Surrogate-model predictions

formula  symmetry  system  theory  remark  result
2H-MoS2  P63/mmc  Mg on Mo's site next to Sb on Mo's site  ML-predicted DFT-HSE06  shallow levels aren't counted  (3-/2-) defect level above the top of the valence band 1.13 eV
rutile O2Sn  P4_2/mnm, tetragonal  arsenic on the tin site adjacent to manganese at an interstitial site  ML-predicted DFT-HSE06  shallow levels aren't counted  (0/+) defect level above the top of the valence band 2.74 eV
cubic BN  -  iodine on the nitrogen site adjacent to iron at an interstitial site  ML-DFT-HSE06  shallow levels aren't counted  (-/0) defect level above the top of the valence band 5.55 eV
zinc-blende AsGa  F-43m, cubic  carbon on the gallium site adjacent to antimony on the gallium site  ML-predicted DFT-HSE06  shallow levels aren't counted  (+/3+) defect level above the top of the valence band 0.62 eV
m-HfO2  -  scandium on the hafnium site adjacent to iron at an interstitial site  surrogate DFT-HSE06  shallow levels aren't counted  (-/0) defect level above the top of the valence band 3.93 eV
wurtzite GaN  -  oxygen on the nitrogen site adjacent to oxygen at an interstitial site  ML-predicted DFT-HSE06  shallow levels aren't counted  (-/+) defect level above the top of the valence band 1.71 eV
C  Fd-3m  As on C's site next to interstitial Li  ML-predicted DFT-HSE06  shallow levels aren't counted  (+/2+) defect level above the top of the valence band 2.56 eV
zinc-blende AlAs  -  calcium on the aluminum site adjacent to lanthanum on the aluminum site  ML-DFT-HSE06  shallow levels aren't counted  (-/0) defect level above the top of the valence band 0.33 eV
Si-I  -  substitutional carbon impurity adjacent to manganese at an interstitial site  estimated DFT-HSE06  shallow levels aren't counted  (0/+) defect level above the top of the valence band 0.84 eV
bixbyite In2O3  Ia-3  Ca on In's site next to Hf on In's site  surrogate DFT-HSE06  shallow levels aren't counted  (0/+) defect level above the top of the valence band 0.32 eV
β-Ga2O3  -  silver on the gallium site adjacent to fluorine on the oxygen site  ML-DFT-HSE06  shallow levels aren't counted  (0/+) defect level above the top of the valence band 1.01 eV
4H-CSi  -  phosphorus on the silicon site adjacent to manganese at an interstitial site  ML-estimated DFT-HSE06  shallow levels aren't counted  (0/+) defect level above the top of the valence band 2.69 eV
rutile GeO2  P42/mnm  Fe on Ge's site next to Sr on Ge's site  surrogate DFT-HSE06  shallow levels aren't counted  (+/2+) defect level above the top of the valence band 0.2 eV
monoclinic O2Zr  -  calcium on the zirconium site adjacent to the oxygen self-interstitial  ML-DFT-HSE06  shallow levels aren't counted  (2-/0) defect level above the top of the valence band 1.7 eV
fluorite CeO2  -  yttrium on the cerium site adjacent to beryllium at an interstitial site  ML-estimated DFT-HSE06  shallow levels aren't counted  (-/+) defect level above the top of the valence band 3.28 eV
zinc-blende AsB  -  calcium on the boron site adjacent to a boron monovacancy  estimated DFT-HSE06  shallow levels aren't counted  (0/+) defect level above the top of the valence band 0.34 eV
monoclinic GaInO4Zn  P2/m, monoclinic  lanthanum on the zinc site adjacent to manganese at an interstitial site, ordered alloy  surrogate DFT-HSE06  shallow levels aren't counted  (3+/4+) defect level above the top of the valence band 0.62 eV
alpha-Al2O3  R-3c, rhombohedral  chlorine on the oxygen site adjacent to nitrogen at an interstitial site  surrogate DFT-HSE06  shallow levels aren't counted  (0/+) defect level above the top of the valence band 3.01 eV
anatase O2Ti  I4_1/amd, tetragonal  arsenic on the oxygen site adjacent to rhenium on the titanium site  estimated DFT-HSE06  shallow levels aren't counted  (2+/4+) defect level above the top of the valence band 2.08 eV
3C-GaP  -  germanium on the gallium site adjacent to a phosphorus antisite on the gallium site  ML-estimated DFT-HSE06  shallow levels aren't counted  (+/2+) defect level above the top of the valence band 0.85 eV
α-quartz SiO2  P3221  Sn on Si's site next to interstitial C  surrogate DFT-HSE06  shallow levels aren't counted  (+/2+) defect level above the top of the valence band 2.08 eV
β-N4Si3  P6_3/m, hexagonal  arsenic on the nitrogen site adjacent to carbon on the nitrogen site  ML-predicted DFT-HSE06  shallow levels aren't counted  (+/2+) defect level above the top of the valence band 0.66 eV
CuAu-I ordered InGaAs2  P-4m2  vacancy of Ga next to a vacancy of In, an ordered alloy  estimated DFT-HSE06  shallow levels aren't counted  (2-/-) defect level above the top of the valence band 0.42 eV
Si2N2O  Cmc21  C on O's site next to Sb on Si's site  ML-DFT-HSE06  shallow levels aren't counted  (0/+) defect level above the top of the valence band 1.71 eV
cubic Cu2O  Pn-3m, cubic  sulfur on the oxygen site adjacent to hydrogen at an interstitial site  surrogate DFT-HSE06  shallow levels aren't counted  (0/+) defect level above the top of the valence band 0.92 eV
B4 OZn  -  zinc monovacancy adjacent to copper at an interstitial site  ML-DFT-HSE06  shallow levels aren't counted  (0/+) defect level above the top of the valence band 0.69 eV
α-OSn  -  indium on the tin site adjacent to tellurium on the oxygen site  surrogate DFT-HSE06  shallow levels aren't counted  (0/+) defect level above the top of the valence band 0.16 eV
monoclinic ordered Hf0.5Zr0.5O2  Pc, monoclinic  gallium on the oxygen site adjacent to indium on the hafnium site, ordered alloy  estimated DFT-HSE06  shallow levels aren't counted  (2+/4+) defect level above the top of the valence band 2.33 eV
wurtzite BeO  P63mc  Ti on Be's site next to W on Be's site  ML-predicted DFT-HSE06  shallow levels aren't counted  (3-/2-) defect level above the top of the valence band 8.96 eV
wurtzite AlN  -  selenium on the nitrogen site adjacent to an aluminum monovacancy  ML-predicted DFT-HSE06  shallow levels aren't counted  (2-/-) defect level above the top of the valence band 2.67 eV
2H-WSe2  P63/mmc  In on W's site next to Nb on W's site  ML-predicted DFT-HSE06  shallow levels aren't counted  (-/0) defect level above the top of the valence band 0.21 eV
zinc-blende SeZn  F-43m, cubic  gallium on the zinc site adjacent to chromium at an interstitial site  surrogate DFT-HSE06  shallow levels aren't counted  (0/+) defect level above the top of the valence band 2.31 eV